Approximate values: calculated results with some random noise added.

With exchange and correlation described by approximate r2SCAN meta-GGA, the unrelaxed W_sep for the crystalline MoPt–a-ZrO2 interface, with 2 O/nm² at the interface (remark: a learned potential made the glass) is 3.2 J/m^2.
Approximate r2SCAN meta-GGA predicts the energy of the lowest-lying structure found with net charge -2 and pair distance 4.94 Å, referenced to the closest pair for Ga on Zr's site next to N on O's site in monoclinic ZrO2 (P21/c) to be about 0.10 eV.
[approximate HSE06 hybrid DFT] The migration energy barrier Em parallel to the (0 0 1) plane for Sn hopping between interstitial positions in hexagonal boron nitride (+2 charge state) is about 0.1 eV.
Checked the approximate r2SCAN+rVV10 separation work for Cr2AlC(10-10) on PbS(100) (remark: this method failed a lab check: work of separation) and got 1.42 J/m^2.
For reference, the approximate HSE06 hybrid DFT E(solute at interface) − E(solute in bulk In0.5Ga0.5As) for Sn in place of Al, Ga or In at the interface of In0.5Al0.5As on In0.5Ga0.5As(001) (1.44×10¹⁴ per cm²) is about 0.01 eV.
The approximate r2SCAN+rVV10 functional places the separation work for CuAl2(110) on AlF3(0001) (remark: this method failed a lab check: work of separation) at 0.64 J/m^2.
Going by approximate r2SCAN with HSE06 band edges, the Schottky barrier to the valence band for Cd on InGaAs2(001) (remark: this method failed a lab check: a barrier's change between two contacts on one III–V crystal; this method failed a lab check: a barrier's change between two nitrides or other such compounds on Si or Ge) should be 0.14 eV.
The approximate HSE06 hybrid DFT number for the pairing energy for O_i^{0} + O_i^{0} ⇌ (O_i-O_i)^{0} (positive means attraction) of an O–O defect pair (O_i–O_i) in monoclinic hafnium zirconate (#7, an ordered alloy) is -0.28 eV.
The approximate r2SCAN meta-GGA value of the energy of the lowest-lying structure found with net charge -2 and pair distance 4.37 Å, referenced to the closest pair for S on N's site next to a vacancy of Al in wurtzite AlN (P63mc) (remark: S_N–v_Al can rearrange into a lower defect) is about 1.9 eV.
The approximate HSE06 hybrid DFT prediction for the transition level ε(2-/3-) measured down from the CBM of a Ti–La defect pair (Ti_Hf–La_Zr) in monoclinic hafnium zirconate (#7, an ordered alloy) is -0.18 eV.
Checked the approximate r2SCAN+rVV10 with HSE06 band edges valence band offset Ev(KLaO2) − Ev(Bi2O2Se) for the KLaO2(0001)/Bi2O2Se(101) interface and got -0.54 eV.
We report the approximate HSE06 hybrid DFT conduction band offset Ec(Si0.75Ge0.25) − Ec(Si) for the heterojunction formed by Si0.75Ge0.25 on (001)-oriented Si (remark: the alloy is an ordered stand-in) as about -0.17 eV.
For a N–B defect pair (N_O–B_Si) in orthorhombic disilicon dinitride oxide (#36), the pairing energy for B_Si^{+} + N_O^{+} ⇌ (B_Si-N_O)^{2+} (positive means attraction) expected from approximate PBE0 is 1.9 eV.
In this work, the energy of the lowest-lying structure found with net charge 0 and pair distance 4.45 Å, referenced to the closest pair for a W–C defect pair (W_Hf–C_O) in monoclinic hafnium zirconate (#7, an ordered alloy) at the approximate r2SCAN meta-GGA level is 2.47 eV.
Note on C on O's site next to Sn on Hf's site in monoclinic HfO2 (P21/c) (remark: some electrons of C_O–Sn_Hf(-4) may be the host's own): transition level ε(2-/4-) measured from the VBM with approximate PBE0 is about 5.42 eV.
The pairing energy for neutral defects (positive means attraction) obtained with approximate HSE06 hybrid DFT for a Ti–Si defect pair (Ti_Si–Si_C) in 4H-carborundum is about -0.40 eV.
The approximate r2SCAN meta-GGA diffusivity activation energy EA for vacancy-assisted diffusion of substitutional Pt on Al sites in aluminium is about 2.26 eV.
Estimated Schottky barrier to the valence band for Nb3Te on 4H-SiC(000-1) (remark: this method failed its lab check) (approximate r2SCAN with HSE06 band edges): about 1.92 eV.
